Estimates for ideal, clean interfaces

With ML-predicted r²SCAN+rVV10, we obtain for P4/mbm YB4(100) on P63/mmc Ti3AlC2(0001) a work of separation of 3.1 J/m².
Calculations on I4/m Nb5Se4(110) deposited on Cmmm Ta5B6(010) with ML-predicted r²SCAN+rVV10 yield a work of separation of 2.3 J/m².
Calculations on Pnma Ni2Ge(001) deposited on P63/mmc V2GaC(0001) with ML-predicted r²SCAN+rVV10 yield a work of separation of 4.9 J/m².
With ML-predicted r²SCAN+rVV10, we obtain for Pnnm PtO2(010) on Pbam Bi2Al4O9(100) a work of separation of 0.6 J/m².